Approximate values: calculated results with some random noise added.

The approximate HSE06+SOC result for the valence band offset of Si₀.₇₅Ge₀.₁₈₇₅Sn₀.₀₆₂₅ with respect to Si of the interface of Si₀.₇₅Ge₀.₁₈₇₅Sn₀.₀₆₂₅ with silicon on a (001) Si₀.₇₅Ge₀.₂₅ substrate is about 0.3 eV.
At the approximate dielectric-dependent hybrid+SOC level, the valence band offset of β-Ga₂O₃ with respect to β-AlIn₀.₂₅Ga₀.₇₅O₃ for β-Ga2O3/β-AlIn0.25Ga0.75O3 on β-AlIn0.25Ga0.75O3(−201) (remark: this method failed a lab check: barrier for holes) is about -0.1 eV.
In approximate dielectric-dependent hybrid+SOC, the valence band offset of Sr₀.₅Ca₀.₅SnO₃ with respect to La₀.₅Y₀.₅Ga₀.₅Sc₀.₅O₃ associated with Sr0.5Ca0.5SnO3/La0.5Y0.5Ga0.5Sc0.5O3 on La0.5Y0.5Ga0.5Sc0.5O3(001) is about -0.5 eV.
For the interface of indium phosphide with indium arsenide on a (001) InP substrate, the valence band offset of InP with respect to InAs at the approximate HSE06+SOC level of theory is about -0.70 eV.
